Machine-learning estimates, not calculations

crystal  functional  remark  work of separation [J/m²]
Mg3NF3 (100)/hexagonal MoTe2 (0001) stack  ML-estimated r2SCAN+rVV10  -  0.4
Ca3WO6 (001)/Sr2B2O5 (100) stack  ML-estimated r2SCAN+rVV10  -  0.98
Ca2PI (10-14)/Zn2SnO4 (001) [spinel (100)] stack  ML-estimated r2SCAN+rVV10  -  1.49
CuInS2 (110)/MgSe (100) stack  ML-estimated r2SCAN+rVV10  -  0.65
LaSb (100)/ThGe (100) stack  ML-estimated r2SCAN+rVV10  -  1.13
TiAlN2 (001) [rock salt (100)]/orthorhombic SrZrO3 (010) stack  ML-estimated r2SCAN+rVV10  this method failed a lab check: work of separation  2.75
ScRh3 (100)/AgGaS2 (101) stack  ML-estimated r2SCAN+rVV10  this method failed a lab check: work of separation  2.42
LaGaO3 (100)/LaTaO4 (001) stack  ML-estimated r2SCAN+rVV10  -  1.74
LaSn3 (100)/ScAuSn (100) stack  ML-estimated r2SCAN+rVV10  this method failed a lab check: work of separation  2.06
MgTiO3 (0001)–Hf (0001) interface  ML-estimated r2SCAN+rVV10  this method failed a lab check: a work of adhesion's change between two substrates  2.24
TaO2 (101)/Ni (100) stack  ML-estimated r2SCAN+rVV10  -  3.28
P-31c Ti3O(10-10) on P6/mmm CoSn(0001)  ML-estimated r2SCAN+rVV10  -  3.89
Nb4O5 (201)/ZrSe2 (0001) stack  ML-estimated r2SCAN+rVV10  this method failed a lab check: work of separation  0.75
Pd5B2 (100)/IrGe (001) stack  ML-estimated r2SCAN+rVV10  -  2.8
NbP (101)/PtCoO2 (11-20) stack  ML-estimated r2SCAN+rVV10  -  2.79
Li(110) on TaN-ended TaN(0001) (ε-TaN structure)  ML-estimated r2SCAN+rVV10  this method has passed no lab check, and failed one on pairs that react  2.86
P6/mmm MgB2(10-11) on Pm-3m TmAu(111)  ML-estimated r2SCAN+rVV10  -  2.4
TbNiSb (110)/CdTe (110) stack  ML-estimated r2SCAN+rVV10  -  1.35
XeF2 (101)/GaAs (100) stack  ML-estimated r2SCAN+rVV10  -  1.11
PtIn2 (110)/PdSb2 (100) stack  ML-estimated r2SCAN+rVV10  -  1.39
Yb (111)/Al (100) stack  ML-estimated r2SCAN+rVV10  -  2
NbRh3 (111)/VIr3 (111) stack  ML-estimated r2SCAN+rVV10  -  6.08
Pm-3m YAg(110) on P21/m TaSe3(001)  ML-estimated r2SCAN+rVV10  -  2.13
Bi2Te3 (0001)/GaSb (111)A stack  ML-estimated r2SCAN+rVV10  -  0.42
NbIr3 (100)/InF3 (10-14) stack  ML-estimated r2SCAN+rVV10  this method failed a lab check: work of separation  2.76
Bi (0001)/hexagonal Si3N4 (0001) stack  ML-estimated r2SCAN+rVV10  this method failed a lab check: work of separation  1.02
YH2 (110)/K (110) stack  ML-estimated r2SCAN+rVV10  -  0.58
ScPt (110)/NdSe (100) stack  ML-estimated r2SCAN+rVV10  -  1.41
F-43m BP(100) on Fm-3m CdO(100)  ML-estimated r2SCAN+rVV10  -  2.35
Fe (100)/AlInAs2 (100) [zincblende (110)] stack  ML-estimated r2SCAN+rVV10  this method failed a lab check: work of separation  2.53
trigonal SiO2 (10-10)/Ca2Ga2O5 (010) stack  ML-estimated r2SCAN+rVV10  -  2.81
Fm-3m DyH2(111) on I-42m Cu2CdGeTe4(001)  ML-estimated r2SCAN+rVV10  this method failed a lab check: work of separation  1.15